Estimated by a model fitted to DFT

According to surrogate HSE, a Sn(Si)-Ga(Si) pair in 4H-silicon carbide has a binding energy (positive if they attract) (Ga_Si(0) + Sn_Si(0) → Ga_Si–Sn_Si(0)) of 0 eV. At the estimated HSE level, Re on Si's site next to Sn on Si's site in alpha-quartz SiO2 [P3221] shows a binding energy (positive if they attract) (Re_Si(0) + Sn_Si(-1) → Re_Si–Sn_Si(-1)) of 0.8 eV. According to estimated HSE, a Mn(Ga)-Ga(O) pair in β-gallium(III) oxide [No. 12] has a binding energy (positive if they attract) (Ga_O(+5) + Mn_Ga(+1) → Ga_O–Mn_Ga(+6)) of -0.06 eV. At the ML-predicted HSE level, a Si(Zr)-I(O) pair in baddeleyite (zirconium dioxide) shows a binding energy (positive if they attract) (I_O(+1) + Si_Zr(0) → I_O–Si_Zr(+1)) of 1.62 eV. According to ML-estimated HSE, an O(i)-Be(Hf) pair in monoclinic hafnia [No. 14] has a binding energy (positive if they attract) (Be_Hf(-1) + O_i(0) → Be_Hf–O_i(-1)) of 1.49 eV. According to ML-estimated HSE, a Sn(Al)-Be(Al) pair in aluminum nitride has a binding energy (positive if they attract) (Be_Al(-1) + Sn_Al(-1) → Be_Al–Sn_Al(-2)) of -0.17 eV. At the surrogate HSE level, a Fe(i)-Sn(Si) pair in silicon shows a binding energy (positive if they attract) (between neutral defects) of -0.01 eV. According to ML-predicted HSE, Zn on In's site next to interstitial Cl in bixbyite In2O3 [Ia-3] has a binding energy (positive if they attract) (Zn_In(+1) + Cl_i(+1) → Zn_In–Cl_i(+2)) of 0.3 eV. At the ML-HSE level, a H(i)-Sb(Sr) pair in antiferrodistortive STO shows a binding energy (positive if they attract) (Sb_Sr(+1) + H_i(+1) → Sb_Sr–H_i(+2)) of 0.33 eV. According to ML-predicted HSE, a Sr(Sn)-Li(Sn) pair in α-tin monoxide [No. 129] has a binding energy (positive if they attract) (Fermi level at the valence band's top) of 0.15 eV. According to ML-predicted HSE, a S(As)-Nb(Ga) pair in gallium arsenide has a binding energy (positive if they attract) (Nb_Ga(+1) + S_As(+1) → Nb_Ga–S_As(+2)) of -0.2 eV. At the ML-estimated HSE level, a defect pair of an interstitial vanadium atom and an antimony-on-silicon substitution in zinc-blende Si0.5Ge0.5 (chemically ordered alloy) shows a binding energy (positive if they attract) (Sb_Si(+1) + vanadium_i(0) → Sb_Si–vanadium_i(+1)) of 0.16 eV. At the surrogate HSE level, a N(O)-Ga(Al) pair in α-aluminum oxide shows a binding energy (positive if they attract) (Ga_Al(0) + N_O(-1) → Ga_Al–N_O(-1)) of 0.24 eV. At the ML-HSE level, a defect pair of an interstitial vanadium atom and a silicon-on-zinc substitution in zinc oxide shows a binding energy (positive if they attract) (Si_Zn(+2) + vanadium_i(+3) → Si_Zn–vanadium_i(+5)) of -2.26 eV. According to surrogate HSE, a W(La)-As(La) pair in A-type lanthana has a binding energy (positive if they attract) (As_La(-2) + W_La(-1) → As_La–W_La(-3)) of 1.35 eV. At the ML-HSE level, Ga on Mg's site next to interstitial Cr in MgO [Fm-3m] shows a binding energy (positive if they attract) (between neutral defects) of 1.22 eV. According to ML-estimated HSE, a Zr(Hf)-As(Zr) pair in ordered Hf0.5Zr0.5O2 [No. 7] (chemically ordered alloy) has a binding energy (positive if they attract) (between neutral defects) of 0.15 eV.